{"compound": "Zr3Si9B36C", "space_group": "R3m", "method": "ML-DFT-r2SCAN", "electron band mass [m_e]": 0.52}
{"compound": "In2MoO5", "space_group": "C2221", "method": "ML-r2SCAN+U", "electron band mass [m_e]": 0.76}
{"compound": "Ba3ZnON2", "space_group": "P4/mmm", "method": "ML-DFT-r2SCAN", "electron band mass [m_e]": 0.73}
{"compound": "FeZr7Cl12", "space_group": "R-3", "method": "ML-DFT-r2SCAN", "electron band mass [m_e]": 7.9}
{"compound": "Cs2RbBeH5", "space_group": "I4/mcm", "method": "ML-DFT-r2SCAN", "electron band mass [m_e]": 0.71}
{"compound": "TlRbBrCl", "space_group": "R3m", "method": "ML-r2SCAN+rVV10", "electron band mass [m_e]": 0.64}
{"compound": "ScBr2F", "space_group": "Immm", "method": "ML-DFT-r2SCAN", "electron band mass [m_e]": 1.21}
{"compound": "LiSrP3O9", "space_group": "P-1", "method": "ML-DFT-r2SCAN", "electron band mass [m_e]": 0.55}
{"compound": "CsSrUCl6", "space_group": "P-31c", "method": "ML-r2SCAN+U+rVV10", "electron band mass [m_e]": 6.1}
{"compound": "Cd3GeBr8", "space_group": "R-3m", "method": "ML-r2SCAN+rVV10", "electron band mass [m_e]": 0.40}
{"compound": "K2Li2BrCl2F", "space_group": "P312", "method": "ML-r2SCAN+rVV10", "electron band mass [m_e]": 0.49}
{"compound": "Na3PaO4", "space_group": "P2/c", "method": "ML-DFT-r2SCAN", "electron band mass [m_e]": 27.1}
{"compound": "B5Cs5AgClAs5O4", "space_group": "P-1", "method": "ML-r2SCAN+rVV10", "electron band mass [m_e]": 1.72}
{"compound": "CaSc2GeS4", "space_group": "I222", "method": "ML-r2SCAN+rVV10", "electron band mass [m_e]": 0.50}
{"compound": "Na4BeSb2", "space_group": "R-3m", "method": "ML-DFT-r2SCAN", "electron band mass [m_e]": 0.32}
{"compound": "ZnTeGe2O6", "space_group": "P-1", "method": "ML-r2SCAN+U", "electron band mass [m_e]": 0.95}
{"compound": "Ca5GeP2", "space_group": "C2", "method": "ML-DFT-r2SCAN", "electron band mass [m_e]": 0.57}
{"compound": "DyVCr3Sn3O14", "space_group": "Cc", "method": "ML-r2SCAN+U", "electron band mass [m_e]": 6.9}
{"compound": "P2N6H10Se", "space_group": "P21/c", "method": "ML-r2SCAN+rVV10", "electron band mass [m_e]": 0.69}
{"compound": "BaCaInNbO6", "space_group": "F-43m", "method": "ML-HSE06 with spin-orbit coupling where it matters, over all directions", "electron band mass [m_e]": 2.15}
{"compound": "K3La2YO6", "space_group": "C2/m", "method": "ML-r2SCAN+U", "electron band mass [m_e]": 0.82}
{"compound": "Ca3Mg3GaSi3N9", "space_group": "P4/m", "method": "ML-DFT-r2SCAN", "electron band mass [m_e]": 0.45}
{"compound": "MgAuScO3", "space_group": "R3m", "method": "ML-DFT-r2SCAN", "electron band mass [m_e]": 0.72}
{"compound": "RbVO2F2", "space_group": "Pnma", "method": "ML-DFT-r2SCAN", "electron band mass [m_e]": 4.4}